Estimates, from a fitted model

# ML-estimated bandgap [electronvolts]; ML-estimated Debye temperature Θ_D [K]; ML-estimated mean atomic volume [Å³]; ML-estimated thermal conductivity [W/(m K)]
TlB2H3S3 2.9 196 16.50 1.70
Ag₁.₈₄H₀.₁₆NiMnO₄ 1.2 310 11.37 1.89
BaAl₂S₀.₂Te₃.₈ 2.4 178 34.2 0.92
K0.94Na0.06AsF6 7.4 176 14.57 2.09
Cd₄Ge₀.₉₉Sn₀.₀₁S₆Co₀.₀₀₅ 2.5 226 23.5 1.59
Sn0.03Pb0.97S 0.40 193 26.1 1.75
Co₂S₃ 0.52 454 14.78 7.7
La₂Hf₀.₁₈Zr₁.₈₂O₇ 4.9 501 14.20 1.72
Cd0.11Ca0.89O 5.6 579 13.80 6.0
Cu₁.₅Ag₀.₅ZnSnS₄ 1.5 287 20.6 1.91
Eu₃Al₄Se₉ 2.5 222 26.9 1.41
Fe0.1Bi0.9CoO3 1.7 314 12.88 2.98
ErAlS3 3.2 308 21.0 1.54
Ga1.2Fe0.8O3 2.4 582 10.36 7.9
SrNiSe₂ 0.47 242 22.6 1.46
SZn₂Se₃ 2.0 273 20.4 1.66
Fe₂AsH₂Cl 1.7 278 13.75 2.65
Lu₂CCl₁.₅F₀.₅ 1.2 259 18.89 3.42
Sb₄O₁.₅S₃.₅ [Cmcm] 1.5 217 22.8 1.08
KNiS₃Sc 1.3 297 21.1 2.24
Mg2SrMnO4 3.2 536 12.26 3.35
Sr₁₂Hg₂C₃IN₁₃ 2.0 270 19.54 1.33
AsIrS 1.6 391 16.06 15.5
TeMoSe 1.1 235 22.3 14.9